Surrogate-model predictions for possibly hypothetical materials (not first-principles results)

Calculations on LaY₆AlGa₈ [C2/m] with ML-r2SCAN meta-GGA yield an estimated band gap of 0.00 eV. With ML-r2SCAN0, we obtain for Cs₁₅Ca₁₆VAt₁₆Br₃₂ [Cm] an estimated band gap of 3.92 eV. With ML-r2SCAN+rVV10, we obtain for Rb₂PbBi₂ [C2/m] an estimated band gap of 0.00 eV. Calculations on Al₃V₄Ga₄Au₄ [P-6m2] with ML-r2SCAN meta-GGA yield an estimated band gap of 0.00 eV. Calculations on Fe₂Co₄Ga₂C [P4/mmm] with ML-r2SCAN meta-GGA yield an estimated band gap of 0.00 eV. Calculations on Sr2CuRh2 [Immm] with ML-r2SCAN meta-GGA yield an estimated band gap of 0.00 eV. With ML-r2SCAN+D4, we obtain for Nd₂AgSbSe₅ [P2₁] (remark: 4f levels left out) an estimated band gap of 0.93 eV. Calculations on FeCoPd [I4mm] with ML-r2SCAN meta-GGA yield an estimated band gap of 0.00 eV.